Neural-network predictions for known or invented materials (not calculations)

When the (100) surface of KGa3Si (I4mm) is calculated with ML-r2SCAN+rVV10, the work function is 3.5 eV.